Surrogate-model predictions for real and hypothetical materials (not first-principles results):

ML-r2SCAN+rVV10 shifted to the HSE06 gap run on monoclinic BaAg2SiSeS3 in Cm, No. 8 finished: direct-transition absorption onset at α = 1 × 10⁴ cm⁻¹ = 3.17 eV